Predictions of a model fitted to DFT for possibly hypothetical materials (not simulated directly).

1. amorphous Hf46Al31Mg23 oxynitride with 5% N: ML-r2SCAN meta-GGA (remark: a learned potential made the glass) DC dielectric constant 15
2. a-Ga25Ge19Se56 (at.%): ML-r2SCAN meta-GGA (remark: a learned potential made the glass) DC dielectric constant 14
3. amorphous In37Ga29Sn17W17 oxide: ML-r2SCAN meta-GGA (remark: a learned potential made the glass) DC dielectric constant 14
4. amorphous Al66Ge23Na11 oxide: ML-r2SCAN meta-GGA (remark: a learned potential made the glass) DC dielectric constant 8